Estimated by a model fitted to DFT

| Crystal | Space group | System | Method | Remark | Result |
|---|---|---|---|---|---|
| 4H-SiC | P63mc | N on C's site next to interstitial Cu | ML-predicted HSE06 | shallow levels aren't counted | transition level above valence band (+2/0) 1.9 eV |
| h-BN | P63/mmc | Ga on B's site next to Si on B's site | ML-HSE06 | shallow levels aren't counted | transition level below conduction band (+1/0) 2.17 eV |
| o-HfO2 | Pca2_1, #29 | Ag–Zr defect pair (Ag_Hf–Zr_Hf) | ML-HSE06 | - | binding energy (positive if they attract) (Ag_Hf(+2) + Zr_Hf(0) → Ag_Hf–Zr_Hf(+2)) 0.05 eV |
| alpha-quartz SiO2 | P3_221, #154 | Fe–H defect pair (Fe_Si–H_i) | ML-estimated HSE06 | shallow levels aren't counted | transition level above valence band (+1/0) 0.88 eV |
| tungstenite (WS2) | P6_3/mmc, #194 | Ba–O defect pair (Ba_W–O_i) | ML-predicted HSE06 | - | binding energy (positive if they attract) (Fermi level at mid-gap) 0.79 eV |
| c-In2O3 | - | Ca–Ta defect pair (Ca_In–Ta_In) | surrogate HSE06 | - | binding energy (positive if they attract) (Fermi level at the conduction band's bottom) 0.99 eV |
| antiferrodistortive SrTiO3 | - | O–Ni defect pair (O_Sr–Ni_i) | ML-predicted HSE06 | - | binding energy (positive if they attract) (Fermi level at mid-gap) 1.21 eV |
| wurtzite ZnO | P63mc | Cl on O's site next to Nb on Zn's site | ML-HSE06 | - | binding energy (positive if they attract) (Cl_O(+1) + Nb_Zn(+1) → Cl_O–Nb_Zn(+2)) -0.66 eV |